Compound  Symmetry  System  Theory  Migration barrier Em [eV]
monoclinic K2PbSe3  No. 9  potassium vacancy (V(K)) diffusion, ion charge: 1, path: the easiest  ML-HSE06 on a learned potential's paths  0.32
rhombohedral Sr3Fe8Ga  No. 166  migration of the iron interstitial, path: the easiest  ML-r²SCAN on a learned potential's paths  0.55
monoclinic Ag2ZnSiSe2S2  No. 5  migration of the silver interstitial, ion charge: 1, path: the easiest  ML-r²SCAN on a learned potential's paths  0.10
orthorhombic SrMnSi2  No. 63  silicon vacancy (V(Si)) diffusion, path: the easiest  ML-r²SCAN on a learned potential's paths  0.88